amorphous SiO2/HfO2 gate stack with 50% Al–50% Ga oxide dipole layer / ML-DFT-r2SCAN (remark: a learned potential made the glass; this method failed a lab check; the HfO2 is largely crystalline) / threshold shift: 0.166 V
interface between Rh3Mo and amorphous hafnium oxide / ML-DFT-r2SCAN (remark: a learned potential made the glass; this method failed a lab check) / effective work function: 4.44 eV
tantalum nitride (110) (rock salt type) covered by platinum(001) / ML-r2SCAN+rVV10 (remark: this method failed a lab check) / work of separation: 4.87 J/m²
indium phosphide (110)–SrVO3 interface / ML-DFT-r2SCAN / interface energy: 0.00 J/m²
Cs2HgTeCl6 (Pc, No. 7) / ML-r2SCAN+rVV10 / bulk modulus: 15.8 GPa
rubidium hydride (100)/strontium selenide (100) heterointerface / ML-r2SCAN+rVV10 with HSE06 band edges / valence offset (film less substrate): -0.84 eV
In0.125Ga0.875As0.125P0.875/GaAsSb (18.75% Sb) heterojunction on a (001) In0.3125Ga0.6875As substrate / ML-HSE06 + spin-orbit coupling (remark: this method failed a lab check) / electron barrier from the first layer into the second: -0.22 eV
Ba2MnS4(102) surface (Pnma, No. 62) / ML-r2SCAN+rVV10 / work function: 4.35 eV
tin diselenide (0001)/rhombohedral alumina(0001) heterointerface / ML-r2SCAN+rVV10 with HSE06 band edges / valence offset (film less substrate): 0.73 eV
HfRuPdGa (I-4m2, No. 119) / ML-DFT-r2SCAN / bulk modulus: 196 GPa
Zr2WAu(110) surface (Fm-3m, No. 225) / an ML model of the study of adsorption in HSE06+D4 (starting from r2SCAN's structures) / adsorption energy of NH3 by HSE06+D4: -1.35 eV
Ge4SSe3 (Pmn21), (120) surface, from the bulk band edges / ML-r2SCAN+rVV10 / ionization potential: 4.74 eV
magnesium germanide (Mg2Ge) (Fm-3m, No. 225), lithium interstitial, optimal growth conditions for forming the defect / ML-r2SCAN with HSE06 band edges (remark: further charges may be stable) / formation energy with Fermi level in mid gap: 0.11 eV
film of amorphous calcium magnesium oxide on indium arsenide / ML-r2SCAN with hybrid band edges (remark: a learned potential made the glass; this method failed a lab check) / electron barrier: 2.87 eV
Ca3BN3(11-20) surface (P6_3/mmc, No. 194), from the bulk band edges / ML-DFT-r2SCAN / ionization potential: 2.59 eV
Nb3TaAg (C2/m) / ML-DFT-r2SCAN / bulk modulus: 162 GPa
Rb3Lu2Mn3InO9 (Pc, No. 7) / ML-DFT-HSE06 / estimated band gap: 2.26 eV
Pt(001) on SrF2(111) (fluorite structure) / ML-r2SCAN+rVV10 (remark: this method failed a lab check) / work of separation: 0.55 J/m²
In2Ni3Sn3As2 (Pmn2_1, No. 31) / ML-r2SCAN+rVV10 / shear modulus: 41.3 GPa
PdIrCu2 (Cmmm) / ML-DFT-r2SCAN / estimated band gap: 0.00 eV
Mg8Ga2TeS10 (P-1) / ML-DFT-HSE06 / estimated band gap: 2.82 eV
rock salt-structured lithium fluoride (001) covered by CuZn(110) / ML-r2SCAN+rVV10 with HSE06 band edges / electron barrier: 6.29 eV
amorphous 47SiO2·29TeO2·24HfO2 / ML-r2SCAN+rVV10 (remark: a learned potential made the glass) / formation energy: -2.59 eV/atom
Ta12Zn8Te11 (P-3, No. 147) / ML-DFT-r2SCAN / estimated band gap: 0.00 eV
KAuPuSe3 (Cmcm, No. 63) / ML-r2SCAN+rVV10 / formation energy: -1.25 eV/atom
BaCaSi (Pnma, No. 62), phosphorus interstitial / an ML model of the study of a defect (r2SCAN, against HSE06's band edges) (remark: further charges may be stable) / defect's formation energy in mid-gap, under the growth that favours it: 1.50 eV
SrHf0.75Ti0.25O3/potassium tantalate heterojunction on a (001) SrHf0.75Ti0.25O3 substrate / an ML model of a dielectric-dependent hybrid + spin-orbit coupling (remark: this method failed a lab check) / electron barrier from the first layer into the second: -0.93 eV
Ba3Sb4 (Immm, No. 71) / ML-DFT-r2SCAN / plasma frequency: 2.21 eV
Ba3ZrV2O9 (C2) / ML-r2SCAN+U / shear modulus: 96 GPa
MgBe2P2 (P-3m1, No. 164), missing phosphorus atom, optimal growth conditions for forming the defect / ML-r2SCAN with HSE06 band edges (remark: further charges may be stable) / formation energy with Fermi level in mid gap: 1.87 eV
HoSc2Co9 (R-3m), (10-14) surface / ML-DFT-r2SCAN / work function: 3.69 eV
Cs4Cd2PbSn (Amm2, No. 38) / ML-DFT-r2SCAN / estimated band gap: 0.49 eV